Rough figures, taken from calculations and perturbed at random

At the approximate DFT (r2SCAN) level, migration of the Ta interstitial in zircon-type HfSiO4 (I41/amd) (doubly positive, unpaired electrons: 1) shows a barrier to migration in the [0 0 1] direction of 0.04 eV.

According to approximate DFT (r2SCAN), the S–vacancy pair moving on the As sublattice in AlAs (doubly positive) (remark: The guest and the vacancy have formal charges of one sign, so they may repel, and be kept together only by the definition) has an E_m (3D) of 1.92 eV.

According to approximate DFT (r2SCAN), migration of the N interstitial in Mo has an E_m (3D) of 1.09 eV.

According to approximate DFT (r2SCAN), Br migration by the interstitial mechanism in ZnO (P63mc) (wurtzite, charge -1) has an E_m (3D) of 1.68 eV.

According to approximate DFT (r2SCAN), migration of the vanadium interstitial in zinc-blende BAs (F-43m) (net charge 0, unpaired electrons: 1) (remark: If the spin changes on the way, to 3 unpaired electrons, the barrier in r2SCAN could be as low as 2.75 eV; If the spin changes on the way, to 3 unpaired electrons, the barrier in HSE06 could be as low as 2.60 eV) has an E_m (3D) of 3.36 eV.

According to approximate DFT (r2SCAN), the Ca–vacancy pair moving on the In sublattice in bixbyite In2O3 (Ia-3) (net charge -4) (remark: The guest and the vacancy have formal charges of one sign, so they may repel, and be kept together only by the definition) has an E_m (3D) of 2.39 eV.

According to approximate DFT (r2SCAN), migration of the Sb interstitial in garnet Al5Y3O12 (Ia-3d) (net charge +5) (remark: In r2SCAN a form with the displaced host atom further from the guest, or the host further rearranged, lies up to 0.6 eV below the lowest compact form) has an E_m (3D) of 2.26 eV.

According to approximate hybrid DFT (HSE06), the In–vacancy pair moving on the Ga sublattice in GaN (triply negative) has a 2D migration barrier in the (0 0 1) plane of 2.47 eV.